Estimates, from a fitted model

For each compound: ML-estimated enthalpy of formation [eV atom⁻¹]; ML-estimated Debye temperature Θ_D [K]; ML-estimated highest phonon frequency ω_max [meV]; ML-estimated volume per atom [Å³]; ML-estimated polycrystalline bulk modulus [gigapascals]
oxygen difluoride is -0.01, 160, 176, 14.65, 4.44
KBrO$_2$F$_2$ (#29) is -1.14, 210, 94.2, 17.40, 15.9
P3Pd is -0.33, 400, 59.9, 16.98, 115
Rb4Mg3Cl10 is -2.30, 250, 40.7, 26.3, 27.6
Ho$_2$Pd$_2$O$_7$ is -2.16, 440, 82.4, 11.64, 205
HoSeF is -3.13, 270, 42.5, 20.8, 71
AgYSe$_2$ is -1.39, 210, 24.5, 24.8, 54
SrMg$_2$Cl$_6$ is -2.42, 250, 40.4, 25.0, 28.8
DyFeS$_3$ is -1.45, 300, 45.0, 19.12, 81
K$_2$Pb$_2$WCl$_2$O$_{13}$ is -1.08, 210, 134, 15.89, 31.0
MgCsBrO is -2.29, 190, 74.8, 25.6, 28.4
Ca$_5$MgZn$_6$N$_8$ is -0.69, 480, 77.8, 13.59, 107
CoLi$_3$ is 0.09, 310, 50.9, 15.79, 27.0
bismuth selenide chloride is -0.67, 150, 28.2, 27.4, 30.0
Ho$_2$HSe$_2$Cl$_3$ is -1.92, 190, 160, 22.7, 35.8
LiPO$_2$ is -2.33, 420, 131, 12.29, 36.3
Cl$_6$SiO$_4$(MoO$_4$) is -0.99, 220, 135, 19.75, 14.1
Cs0.74Rb1.26 is -0.05, 49, 16.1, 98.7, 2.29
Zr$_{0.7}$Sc$_{0.3}$O$_{1.9174}$ is -3.82, 590, 94.1, 11.59, 176
Rb3AgTe2 is -0.96, 120, 19.0, 44.3, 14.7
Hf$_5$Pb$_3$ (#193) is -0.37, 180, 22.5, 22.7, 101
Zn$_2$WF$_{10}$ is -2.66, 310, 89.2, 12.63, 44.0
CrGaO$_3$ is -2.31, 630, 88.4, 9.72, 220
Zn$_2$SnSe$_4$ is -0.66, 230, 29.6, 25.4, 37.9
PbF$_{0.05}$Cl$_{1.95}$ is -1.27, 150, 29.6, 25.9, 33.6
Sm$_2$GeTeO$_4$ is -2.80, 320, 85.4, 16.29, 106
Ca8As3HWO19 is -2.68, 420, 146, 13.54, 84
tin monocarbide is 0.49, 460, 79.9, 15.80, 139
Er$_2$H$_{12}$Ni$_3$ is -0.32, 430, 231, 7.52, 84
Ca$_5$Hf$_4$InZn$_3$ is -0.23, 230, 27.0, 25.6, 52
SrLi4Cl2O2 is -2.39, 450, 73.2, 14.59, 50
TaCrGa$_6$Te$_4$S$_9$ is -0.79, 230, 52.5, 25.1, 32.4